Neural-network predictions for known or invented materials

- MoN2 (molybdenum dinitride) [Fd-3m]: ML-DD-r2SCANH with spin-orbit coupling estimated band gap 1.0 eV
- Zn2SiO4 (zinc silicate) [Pbca], interstitial aluminum atom (Al_i): an ML model of the study of a defect (r2SCAN, against HSE06's band edges) (remark: further charges may be stable) defect formation energy at mid-gap under the most favorable growth conditions 1.3 eV
- NpSe3 [Cmcm], (100) surface: ML-r2SCAN+D4 E_vac − E_F 5.4 eV
- Sr3WN4 [Pmn21], Nb on W's site: ML-DD-RSH-CAM (remark: further charges may be stable) (-1/0) acceptor level above the valence band 1.3 eV
- Li4CuGa2 [R-3m]: ML-r2SCAN, quasi-harmonic to first order r²SCAN orientation-averaged coefficient of linear thermal expansion at 300 K 29 ×10⁻⁶ K⁻¹
- BeCu/6H-SiC(0001) metal-semiconductor junction: ML-r2SCAN with HSE06 band edges (remark: this method failed a lab check) Schottky barrier Φ_n 1.1 eV
- ScCu9In2 [R-3m]: ML-DFT (r2SCAN) plasma frequency ω_p 4.8 eV
- Ni2P2O7 (nickel pyrophosphate) [P422]: ML-r2SCAN+U shear modulus 72 GPa
- LiEu2(CN2)I3 [Fd-3m], calculated at 300 K: ML-DFT (r2SCAN) κ_L (isotopically pure) 0.8 W/(m·K)
- TeSeO6 [R-3], (10-11) facet, from the bulk band edges: ML-hybrid DFT (HSE06) E_vac − E_VBM 9.6 eV
- ML ZrNCl in contact with NbC(100): ML-r2SCAN+rVV10 unrelaxed W_sep 0.6 J/m2
- InP0.9375As0.0625/AlP0.8125As0.1875 heterostructure, pseudomorphic on AlP0.625Sb0.375(001): ML-HSE06+SOC (remark: this method failed a lab check) CBO (AlAs0.1875P0.8125 relative to InAs0.0625P0.9375) 0.0 eV
- a-(SiO2)0.57(SrO)0.29(GeO2)0.14: ML-r2SCAN+rVV10 (remark: a learned potential made the glass) material density 3.3 g/cm^3
- Al2AsS4 [P4/nnc]: ML-DFT (r2SCAN) electron band mass 2.5 m₀
- cubic NaF(100)/orthorhombic CaZrO3(100) junction: ML-r2SCAN+rVV10 with HSE06 band edges VBO (NaF relative to CaZrO3) -2.9 eV
- La0.5Bi0.5Al0.25Sc0.75O3/SrTiO3 heterostructure, pseudomorphic on CaZr0.75Ti0.25O3(001): an ML model of a dielectric-dependent hybrid+SOC (remark: this method failed a lab check) VBO (La0.5Bi0.5Al0.25Sc0.75O3 relative to SrTiO3) 0.5 eV
- K2Zr2O5 [Pnna]: ML-DFT (r2SCAN) isotopically pure average lattice thermal conductivity at 300 K (r2SCAN, BTE) 2.0 W/(m·K)
- Mn3SiSe5 [P21]: ML-r2SCAN+rVV10 (remark: without LO-TO splitting) maximum zone-center phonon frequency (no LO-TO splitting) 444 cm⁻¹
- Sr6BeGa3Si2Ni11 [Pm]: ML-DFT (r2SCAN) estimated band gap 0.0 eV
- KNaSn2F6 [R3]: ML-DFT (r2SCAN) shear modulus 7 GPa
- Y6In3O [Cmc2_1], neutral oxygen vacancy (V_O), O-rich conditions: ML-DFT (r2SCAN) E_f 6.3 eV
- Y3BiO3 [C2/m], (112) facet, from the bulk band edges: ML-hybrid DFT (HSE06) E_vac − E_VBM 3.2 eV
- LaGa2/H-terminated diamond(111) metal-semiconductor junction: ML-r2SCAN with HSE06 band edges (remark: this method failed a lab check) Schottky barrier Φ_n 3.6 eV
- Ba9Hf2Zr12Zn2Rh10 [Cm]: ML-DFT (r2SCAN) B_0 40 GPa